palladium monosilicide (101) grown on hexagonal niobium nitride (10$\bar{1}$0) | ML-r²SCAN+rVV10 (remark: this method failed a lab check) | work of separation 1.90 J m-2
film of Ni$_5$Ga$_3$ on aluminum nitride (0001) | ML-r²SCAN | specific interfacial energy 2.14 J m-2
junction between CdS$_{0.0625}$Se$_{0.9375}$ and cadmium sulfide, (001) orientation, at the in-plane lattice constant of In$_{0.375}$Ga$_{0.625}$As | ML-HSE06 with spin–orbit coupling (remark: this method failed a lab check) | valence band offset of the first layer with respect to the second layer 0.66 eV
KNbB$_2$O$_6$ (space group Cmc2$_1$), (100) slab | ML-r²SCAN+rVV10 | IP 6.47 eV
antifluorite Rh$_2$P | ML-PBEsol | estimated band gap 0.00 eV
Im-3m Mo(110) on P-4m2 Si3Ge(110) [diamond structure (100)] | ML-r²SCAN+rVV10 with HSE06 band edges (remark: this method failed a lab check) | electron Schottky barrier 0.38 eV
hafnium(0001) in contact with B-terminated rhenium diboride-type rhenium diboride (0001) | ML-r²SCAN+rVV10 (remark: this method failed a lab check) | work of separation 5.16 J m-2
LaCu2Al3 (space group P6/mmm) | ML-r²SCAN | formation energy -0.46 eV per atom